Estimated by a model fitted to DFT

We ran surrogate r²SCAN+rVV10 on Fm-3m BaS(100) on I4/mmm Ca4Sb2O(001) and found that its work of interfacial separation is 1 J/m².
We ran surrogate r²SCAN+rVV10 on K(110) on BaO(001) (rock salt structure) (remark: this method failed a lab check: a work of adhesion's change between two substrates) and found that its work of separation (WoS) is 0.2 J/m².
We ran surrogate r²SCAN+rVV10 on NaInS2(10-14)/AgCuS(010) and found that its work of interfacial separation is 0.6 J/m².
When cubic ZrO2(110)/TmNiSb(110) is calculated with surrogate r²SCAN+rVV10, the work of interfacial separation is 1.8 J/m².
When YSe(100)/Ti2O(01-11) is calculated with surrogate r²SCAN+rVV10, the work of interfacial separation is 1.4 J/m².
When Rb2HgO2(001)/cubic CsPbBr3(100) is calculated with surrogate r²SCAN+rVV10, the work of interfacial separation is 0.3 J/m².
We ran surrogate r²SCAN+rVV10 on Co(0001)/andalusite-structured Al2SiO5(101) (remark: this method failed a lab check: a work of adhesion's change between two substrates) and found that its work of separation (WoS) is 1 J/m².
When Pt(111)/MgTi2O5(001) is calculated with surrogate r²SCAN+rVV10 (remark: this method failed a lab check: work of separation), the work of interfacial separation is 1.2 J/m².
When Cu(110)/NbIr(101) is calculated with surrogate r²SCAN+rVV10, the work of interfacial separation is 3.6 J/m².
When TiPtGe(110)/TmNiSb(110) is calculated with surrogate r²SCAN+rVV10, the work of interfacial separation is 3.5 J/m².
When TiN(100)/Th(110) is calculated with surrogate r²SCAN+rVV10, the work of interfacial separation is 1.7 J/m².
When Im-3m W(100) on Pm-3m MgPd(100) is calculated with surrogate r²SCAN+rVV10, the work of interfacial separation is 5.1 J/m².
When cubic TaN(100)/NbIr(110) is calculated with surrogate r²SCAN+rVV10, the work of interfacial separation is 3.6 J/m².
We ran surrogate r²SCAN+rVV10 on ScPd3(111)/WS2(0001) (remark: this method failed a lab check: work of separation) and found that its work of interfacial separation is 1.2 J/m².
When NbIr3(110)/Ca3SiO(001) is calculated with surrogate r²SCAN+rVV10 (remark: this method failed a lab check: work of separation), the work of interfacial separation is 2.7 J/m².
We ran surrogate r²SCAN+rVV10 on PaIr3(111)/fcc Co(100) and found that its work of interfacial separation is 4.5 J/m².
We ran surrogate r²SCAN+rVV10 on PbZrO3(001)/Cu2HgSiTe4(001) and found that its work of interfacial separation is 0.8 J/m².
We ran surrogate r²SCAN+rVV10 on CuPd(110)/berlinite-structured GaPO4(01−12) (remark: this method failed a lab check: a work of adhesion's change between two substrates) and found that its work of separation (WoS) is 0.8 J/m².
When NdS(100)/cubic CdS(110) is calculated with surrogate r²SCAN+rVV10 (remark: this method failed a lab check: work of separation), the work of interfacial separation is 1 J/m².
We ran surrogate r²SCAN+rVV10 on CuAu(101)/antifluorite-structured Li2O(111) (remark: this method failed a lab check: a work of adhesion's change between two substrates) and found that its work of separation (WoS) is 0.7 J/m².
We ran surrogate r²SCAN+rVV10 on MnSb(10-10)/RbH(110) (remark: this method failed a lab check: work of separation) and found that its work of interfacial separation is 0.8 J/m².
When TaGe2(0001)/Cs(111) is calculated with surrogate r²SCAN+rVV10, the work of interfacial separation is 0.8 J/m².
When ZnGa2O4(111)/Cu2O(111) is calculated with surrogate r²SCAN+rVV10, the work of interfacial separation is 1.9 J/m².
We ran surrogate r²SCAN+rVV10 on TiSi(210)/Rh(100) and found that its work of interfacial separation is 4.8 J/m².